ML-DFT (r2SCAN) predicts that CaNbIr (P4/nmm) has an electrical resistivity at 300 K of 35.0 micro-ohm cm.

ML-DFT (PBEsol) gives Sc₂Mn₃Ir (P6₃/mmc, #194) an electrical resistivity at 300 K of 115 micro-ohm cm.

ML-DFT (r2SCAN) predicts that Ag₂Zn (I4/mmm, #139) has an electrical resistivity at 300 K of 4.45 micro-ohm cm.

ML-DFT (r2SCAN) predicts that Ba₄AlSi₃ (Amm2, #38) has an electrical resistivity at 300 K of 135 micro-ohm cm.

ML-DFT (r2SCAN) gives LaTeSi₂ (I4₁/amd, #141) an electrical resistivity at 300 K of 40.3 micro-ohm cm.

ML-PBEsol+SOC predicts that Cu₂Mo₂Te₅ (R3̄, #148) has an electrical resistivity at 300 K of 143 micro-ohm cm.

ML-PBEsol+SOC predicts that Y3Ag2In (P-3m1) has an electrical resistivity at 300 K of 56 micro-ohm cm.

ML-DFT (r2SCAN) predicts that PdAuBi (P6₃mc, #186) has an electrical resistivity at 300 K of 32.2 micro-ohm cm.

ML-DFT (r2SCAN) gives KHf3S6 (P-3m1) an electrical resistivity at 300 K of 98 micro-ohm cm.

ML-PBEsol+SOC gives Pr₂IrZn (P2₁/m, #11) an electrical resistivity at 300 K of 65 micro-ohm cm.

ML-DFT (r2SCAN) gives BeAg2Sn2 (I4/mmm) an electrical resistivity at 300 K of 11.9 micro-ohm cm.

ML-DFT (PBEsol) gives Hf₂Sc₁₁ReN₁₃ (Cmc2₁, #36) an electrical resistivity at 300 K of 47 micro-ohm cm.

ML-DFT (r2SCAN) gives YNiGe (Pnma, #62) an electrical resistivity at 300 K of 41.0 micro-ohm cm.

ML-DFT (r2SCAN) gives Pd5Te8 (C2/m) an electrical resistivity at 300 K of 57 micro-ohm cm.

ML-DFT (r2SCAN) predicts that Ti2N (I41/amd) has an electrical resistivity at 300 K of 37.8 micro-ohm cm.

ML-DFT (r2SCAN) predicts that V3Ir4Zn (P4/mmm) has an electrical resistivity at 300 K of 23.8 micro-ohm cm.

ML-DFT (PBEsol) gives Au₇Ga₅ (P1̄, #2) an electrical resistivity at 300 K of 24.7 micro-ohm cm.

ML-DFT (r2SCAN) gives CaZrBa (P4/nmm) an electrical resistivity at 300 K of 69 micro-ohm cm.

ML-DFT (r2SCAN) predicts that Li₄Mo₃O₅ (P4/m, #83) has an electrical resistivity at 300 K of 38.5 micro-ohm cm.

ML-DFT (r2SCAN) predicts that WOs (P-6m2) has an electrical resistivity at 300 K of 15.9 micro-ohm cm.

ML-PBEsol+SOC gives HfTi₃In₂ (P4/mmm, #123) an electrical resistivity at 300 K of 60 micro-ohm cm.

ML-DFT (r2SCAN) predicts that Pt₅Cu₂Ge (Pbam, #55) has an electrical resistivity at 300 K of 23.0 micro-ohm cm.

ML-DFT (PBEsol) gives D03 Fe₃Ge an electrical resistivity at 300 K of 18.5 micro-ohm cm.

ML-PBEsol+SOC predicts that MgIrSn₃ (C2/m, #12) has an electrical resistivity at 300 K of 53 micro-ohm cm.